ML-LDA gives Ta3ReMo3WN8 (P2_1/m) a rigidity modulus of 227 GPa.
ML-r²SCAN gives amorphous SiO2/HfO2 with an oxide layer of 75% Sc and 25% Sr (remark: a learned potential made the glass; this method failed a lab check; the HfO2 is largely crystalline) a ΔVth of -0.453 V.